## Nb2Sr2CuO8 in C2/c
ML-HSE results
predicted energy band gap: 3.67 eV